Values estimated by a neural network for possibly hypothetical materials:

KGe3SbTe5 in R3m was studied in ML-GW (G₀W₀@r²SCAN), where its estimated band gap equals 1.03 eV. Within ML-r2SCAN, Hf7Zn35Te12(010) surface in Cmmm is found to have a surface energy of 0.11 J/m2. Within ML-HSE06, KRbMgSnTe4 in P-42c is found to have an estimated band gap of 1.57 eV. the Ag(100)/GeSe monolayer contact was studied in ML-r²SCAN+rVV10, where its unrelaxed work of separation equals 0.91 J/m². YHfNi10(010) surface in Pmmn was studied in ML-r2SCAN, where its work function equals 4.03 eV. Within ML-r2SCAN, Li3Hf2Hg2B5 in Pnma is found to have a phonon-limited resistivity at 300 K of 22.1 μΩ cm. GaPtRu2(110) surface in Fm-3m was studied in ML-r2SCAN, where its work function equals 4.92 eV. amorphous Nb60Y40 oxynitride with 17% N was studied in ML-r²SCAN+rVV10 (remark: a learned potential made the glass), where its formation energy equals -3.00 eV/atom.